Machine-learning estimates, not calculations

compound & theory & remark & result \\
\hline
TbVO4(110) [I41/amd] grown on Ba3Nb2O8(0001) [R-3m] & ML-predicted r2SCAN+rVV10 & - & separation work 0.8 J/m2 \\
NbN(100) [Fm-3m] grown on IrO2(100) [P42/mnm] & ML-predicted r2SCAN+rVV10 & - & separation work 3.9 J/m2 \\
FeCo(110) [Pm-3m] grown on NbIr3(110) [Pm-3m] & ML-predicted r2SCAN+rVV10 & - & separation work 5.1 J/m2 \\
Nb4O5(100) [P42/nmc] grown on HoAuSn(110) [F-43m] & ML-predicted r2SCAN+rVV10 & this method failed a lab check: work of separation & separation work 3.2 J/m2 \\
Al(111) on Ti5Si3(10−10) (Mn5Si3 structure) & ML-predicted r2SCAN+rVV10 & this method has passed no lab check, and failed one on pairs that react & ideal work of separation (W_sep) 2.8 J/m2 \\
La(111) [Fm-3m] grown on PtSn(10-10) [P63/mmc] & ML-predicted r2SCAN+rVV10 & - & separation work 2.7 J/m2 \\
I4/mcm Ta2Si(211) on Fm-3m NbC(100) & ML-predicted r2SCAN+rVV10 & - & separation work 3.1 J/m2 \\
ZrTe5(010) [Cmcm] grown on BaO2H2(001) [P21/c] & ML-predicted r2SCAN+rVV10 & this method failed a lab check: work of separation & separation work 0.3 J/m2 \\